Surrogate-model predictions

When the (Cd$_{Al}$ + Cd$_{Al}$) complex in rhombohedral lanthanum aluminate is calculated with ML-HSE, the binding energy (> 0 is attractive) for E$_F$ at midgap is -0.15 eV. When W interstitial migration in θ-alumina in C2/m (q = 0) is calculated with ML-r²SCAN, the migration barrier is 0.94 eV. We ran ML-predicted HSE on W on Ge's site next to interstitial Na in rutile GeO2 in P42/mnm and found that its binding energy (> 0 is attractive) for (W$_{Ge}$-Na$_{i}$)$^{+1}$ formed from W$_{Ge}^{0}$ + Na$_{i}^{+1}$ is 0.23 eV. We ran ML-estimated r²SCAN on As migration by the interstitial mechanism in ZrO2 in P42/nmc (tetragonal, charge +3) and found that its migration barrier is 1.9 eV. When the (H$_{i}$ + Au$_{Si}$) complex in zinc-blende SiGe (an ordered alloy) is calculated with estimated HSE, the binding energy (> 0 is attractive) for neutral pair from neutral constituents is 1.32 eV. When the (Na$_{i}$ + W$_{Ga}$) complex in β-gallium oxide is calculated with estimated HSE, the binding energy (> 0 is attractive) for (W$_{Ga}$-Na$_{i}$)$^{+4}$ formed from W$_{Ga}^{+3}$ + Na$_{i}^{+1}$ is -1.07 eV. When the (N$_{i}$ + Cu$_{Si}$) complex in zircon-type hafnium silicate is calculated with ML-estimated HSE, the binding energy (> 0 is attractive) for (Cu$_{Si}$-N$_{i}$)$^{-3}$ formed from Cu$_{Si}^{-2}$ + N$_{i}^{-1}$ is 0.36 eV. We ran ML-HSE on Cl on S's site next to interstitial N in 2H-MoS2 in P63/mmc and found that its binding energy (> 0 is attractive) for neutral pair from neutral constituents is 0.95 eV. When the (N$_{i}$ + Li$_{Hf}$) complex in monoclinic hafnium oxide in P2$_1$/c is calculated with ML-predicted HSE (remark: shallow levels aren't counted), the ε(−1/−2) − E$_v$ is 3 eV. We ran surrogate HSE on the (Y$_{Hf}$ + Li$_{Hf}$) complex in HZO (HfZrO$_4$) in Pc (an ordered alloy) and found that its binding energy (> 0 is attractive) for neutral pair from neutral constituents is 1.1 eV. When Au on C's site next to Mg on C's site in 4H-SiC in P63mc is calculated with ML-estimated HSE, the binding energy (> 0 is attractive) for (Au$_{C}$-Mg$_{C}$)$^{+2}$ formed from Au$_{C}^{+1}$ + Mg$_{C}^{+1}$ is 1.4 eV. When the (Va$_{Ga}$ + Be$_{Ga}$) complex in 3C-gallium phosphide is calculated with ML-HSE (remark: shallow levels aren't counted), the ε(−1/−2) − E$_v$ is 0.81 eV. We ran surrogate HSE on the (Lu$_{Ga}$ + Fe$_{Ga}$) complex in alpha-gallium nitride (remark: shallow levels aren't counted) and found that its ε(+1/0) − E$_v$ is 0.04 eV. We ran ML-HSE on O on N's site next to Se on N's site in Si2N2O in Cmc21 and found that its binding energy (> 0 is attractive) for (O$_{N}$-Se$_{N}$)$^{+2}$ formed from O$_{N}^{+1}$ + Se$_{N}^{+1}$ is -0.59 eV. When Ta interstitial migration in zinc-blende boron arsenide in F-43m (q = +2) is calculated with estimated r²SCAN, the migration barrier is 2.83 eV. We ran estimated HSE on Be on La's site next to interstitial K in hexagonal La2O3 in P-3m1 (remark: shallow levels aren't counted) and found that its E$_c$ − ε(0/−2) is 0.45 eV.